Estimates, from a fitted model

# ML-estimated dielectric constant ε_∞; ML-estimated static dielectric constant; ML-estimated band gap [electron volts]
NbSiHO₅, 3.65, 15, 4.2
BaCu₂Sn₀.₅Ge₀.₅S₄, 6.0, 11, 2.2
ScI₃, 4.79, 7.4, 2.8
Te₃S₄ [I4₁/amd, no. 141], 9.9, 19, 1.6
Pb₀.₃₈Ge₀.₆₂Se, 13.8, 33, 0.8
Cs₀.₉₅Rb₀.₀₅Br, 2.74, 6.6, 7.0
CuF, 3.43, 7.8, 2.6
Na₂Sm₂LuAgSe₆, 6.3, 15, 2.0